# Values estimated by a neural network (not calculations)

compound & method & remark & metal gate effective work function [eV] \\
\hline
Rh3Ag/ZrO2 & ML-r2SCAN & a learned potential made the glass; this method failed a lab check & 4.44 \\
crystalline V3MoC4/ZrO2 & ML-r2SCAN & a learned potential made the glass; this method failed a lab check & 4.26 \\
SbPb/Al2O3, with 4.5 interfacial O atoms per nm² & ML-r2SCAN & a learned potential made the glass; this method failed a lab check & 4.90 \\
crystalline Mg3Lu/Al2O3 & ML-r2SCAN & a learned potential made the glass; this method failed a lab check & 3.31 \\
crystalline Ti3Mo/Al2O3, with 7 interfacial O atoms per nm² & ML-r2SCAN & a learned potential made the glass; this method failed a lab check & 3.65 \\
crystalline CoC/Al2O3 & ML-r2SCAN & a learned potential made the glass; this method failed a lab check & 4.50 \\
Pd3La/Al2O3 & ML-r2SCAN & a learned potential made the glass; this method failed a lab check & 4.08 \\
largely disordered Ba3Ir/ZrO2 & ML-r2SCAN & a learned potential made the glass; this method failed a lab check & 3.47 \\